Surrogate-model predictions

## wurtzite BeO, B_Be-B_Be pair
ML-HSE06 results
remark: shallow levels aren't counted
thermodynamic charge transition level (-2/-3) from the valence band: 8.42 eV

## zinc-blende GaAs (F-43m), Cu on Ga's site next to Y on Ga's site
estimated HSE06 results
remark: shallow levels aren't counted
transition level above valence band (-1/-2): 0.51 eV

## beta-Si3N4, Se-on-N substitution and a single Si vacancy on neighbouring sites
surrogate HSE06 results
remark: shallow levels aren't counted
location of ε(-1/-2) above the valence band edge: 2.98 eV

## wurtzite GaN, molybdenum in place of one gallium atom next to a gallium interstitial
ML-predicted HSE06 results
remark: shallow levels aren't counted
transition level above valence band (+1/0): 2.82 eV

## silicon, Co_i interstitial next to a Na_i interstitial
estimated HSE06 results
remark: shallow levels aren't counted
position of the +2/+1 level above the VBM: 0.71 eV

## cubic Y2O3, nearest-neighbor pair of an extra, interstitial F atom and substitutional Cu on the Y sublattice
estimated HSE06 results
remark: shallow levels aren't counted
location of ε(+1/0) above the valence band edge: 0.57 eV

## anatase TiO2, Ga_Ti-Zr_Ti pair
ML-predicted HSE06 results
remark: shallow levels aren't counted
transition level above valence band (+1/0): 0.68 eV

## hexagonal La2O3, C on O's site next to Ti on La's site
estimated HSE06 results
remark: shallow levels aren't counted
transition level above valence band (-2/-3): 4.92 eV

## monoclinic HfO2, single Te atom replacing O adjacent to one Ti atom in place of a host Hf atom
ML-HSE06 results
remark: shallow levels aren't counted
transition level above valence band (-1/-2): 5.24 eV

## hafnon (HfSiO4), In_Hf-Sn_Hf complex
surrogate HSE06 results
remark: shallow levels aren't counted
transition level above valence band (-1/-3): 5.49 eV

## diamond, C_i-Li_i pair
ML-predicted HSE06 results
remark: shallow levels aren't counted
transition level above valence band (+1/0): 2.15 eV

## zinc-blende GaSb (F-43m), As_Ga-S_Sb pair
ML-estimated HSE06 results
remark: shallow levels aren't counted
transition level above valence band (+1/-1): 0.73 eV